Rough figures, taken from calculations and perturbed at random

Compound, Symmetry, System, Functional, Remark, Result
cubic Y₂O₃, Ia3̄, F–Ge complex (F_{O}–Ge_{Y}), approximate DFT-HSE06, -, "binding energy (F_{O}⁻ + Ge_{Y}⁻ ⇌ (F_{O}–Ge_{Y})²⁻, > 0 is attractive) 1.49 eV"
InGaZnO₄, P2/m, "Al–F complex (Al_{Zn}–Fᵢ), ordered mixed crystal", approximate DFT-HSE06, the host may rearrange around Al_Zn–F_i(+1); F_i can rearrange into a lower defect, "binding energy (p-type limit, E_F = E_v, > 0 is attractive) -0.28 eV"
HfZrO4, Pc, "Sc on Hf's site next to Ti on Hf's site, an ordered alloy", approximate DFT-HSE06, -, "binding energy (Sc_{Hf}⁰ + Ti_{Hf}⁰ ⇌ (Sc_{Hf}–Ti_{Hf})⁰, > 0 is attractive) -0.12 eV"
wurtzite GaN, -, O–O complex (O_{N}–O_{N}), approximate DFT-HSE06, -, "binding energy (neutral defects, > 0 is attractive) -0.15 eV"